# A fitted model's guesses for materials that may not exist (not calculations)

Calculations on the InGaAs (In content 25%)/InAlAs (In content 43.75%) heterojunction, coherently strained to (001)-oriented AlAs0.25P0.75 with ML-HSE06 with spin–orbit coupling (remark: this method failed a lab check) yield a hole barrier from the first layer into the second of 0.3 eV.

With ML-HSE06 with spin–orbit coupling, we obtain for Al0.9375Ga0.0625As0.6875P0.3125/AlAs on InP(001) (remark: this method failed a lab check) a hole barrier from the first layer into the second of 0.0 eV.

With ML-r2SCAN+rVV10, we obtain for melt-quenched amorphous Cu11Fe57Si32 (mass density 2.118 g cm⁻³) (remark: a learned potential made the glass) a formation energy of 0.1 eV/atom.

With ML-r²SCAN, we obtain for the Mg-In-Ga-Ir compound Mg12In21Ga2Ir (Fm-3m, #225) a plasma frequency of 4.4 eV.

Calculations on the (100) face of niobium gold boride (Nb2AuB) (Cmcm, #63) with ML-r²SCAN yield a work function of 4.2 eV.

Calculations on CuAlSe2(110) (I-42d) grown on GaN(110) (F-43m) with ML-r2SCAN+rVV10 with HSE06 band edges yield a valence offset (film less substrate) of 1.3 eV.

With ML-r²SCAN, we obtain for the Zr-Ni-Ru compound Zr4NiRu3 (Pmmm, #47) a plasma frequency of 4.0 eV.

With ML-r²SCAN, we obtain for a dilute Fe solute in Ru (P63/mmc) a heat of solution from its element of 0.4 eV.

With ML-r²SCAN, we obtain for the Ba-Ca-La-Y compound Ba8Ca6La5Y5 (P-1, #2) a formation energy of 0.1 eV per atom.

Calculations on cesium silver zirconium selenide (Cs2Ag2ZrSe4) (Pbcm, #57) with ML-HSE06 yield a predicted band gap of 2.8 eV.

Calculations on amorphous Si84Sr12Mg4 oxide with ML-r²SCAN (remark: a learned potential made the glass) yield a formation energy of -3.0 eV/atom.

With ML-r2SCAN+rVV10 with HSE06 band edges, we obtain for CrGeTe3(0001) (R-3) with a TiSb2(112) (I4/mcm) overlayer (remark: this method failed a lab check) an electron barrier of 0.3 eV.